amorphous Ge$_{28}$As$_{26}$S$_{46}$
functional: ML-r2SCAN+D3
remark: a learned potential made the glass
energy of formation per atom: -0.12 eV atom⁻¹

amorphous Ta92H8 at 2.359 g/cm³
functional: ML-r2SCAN+rVV10
remark: a learned potential made the glass
Young's modulus of elasticity: 157 GPa